Sc4C2TeSe (space group P-6m2, No. 187) | ML-DFT (r2SCAN) | plasma frequency 2.52 eV
Sr2Al4Ag17Pd3Rh2 (space group R-3m, No. 166) | ML-DFT (r2SCAN) | plasma frequency 4.00 eV
Sc4GaC2Sb (space group P-6m2) | ML-DFT (r2SCAN) | plasma frequency 4.57 eV
Y2Zn2Ag3 (space group Cmmm, No. 65) | ML-DFT (r2SCAN) | plasma frequency 4.58 eV